Estimated by a model fitted to DFT

* AlAs [F-43m], vacancy-assisted Ta on Al sites (with V_Al) [-2], zinc-blende: ML-predicted r2SCAN diffusion barrier 2.06 eV
* SiC [P63mc], La migration by the interstitial mechanism, 4H, charge +1: surrogate r2SCAN long-range migration barrier 2.35 eV
* fluorite CaF2, Ni interstitial, q = +1: ML-estimated r2SCAN rate-limiting migration barrier 1.6 eV
* InGaZnO4 [P2/m], As(i)^+5, ordered crystalline: ML-r2SCAN migration barrier 2.04 eV